Predictions of a model fitted to DFT (not first-principles results)

orthorhombic scandium vanadate(001) surface (Cmcm, No. 63), from the bulk band edges by ML-r2SCAN meta-GGA -> ionization energy 6.71 eV
tetragonal Ba-Sn compound Ba3Sn2(001) surface (P43212, No. 96), from the bulk band edges by ML-r2SCAN meta-GGA -> ionization energy 2.21 eV
monoclinic Ti2O(CO3) (P21/c, No. 14), (11-1) face, from the bulk band edges by ML-HSE06 hybrid DFT -> ionization energy 5.59 eV
monoclinic beryllium chromium oxide (Be2CrO5) (C2/m, No. 12), (20-1) face, from the bulk band edges by ML-HSE06 hybrid DFT -> ionization energy 9.09 eV